# ML estimates for known or invented materials (not simulated directly)

Calculations on PbBi2Te2S2 (space group R-3m) with ML-HSE06 hybrid DFT yield an electronic permittivity of 16.5.
With ML-r²SCANh, we obtain for DyAgTe2 (space group P212121) an electronic permittivity of 9.0.
With ML-HSE06 hybrid DFT, we obtain for CaSrS2 (space group Pmc21) an electronic permittivity of 4.29.
With ML-r2SCAN meta-GGA, we obtain for GeTe (space group R-3) an electronic permittivity of 20.3.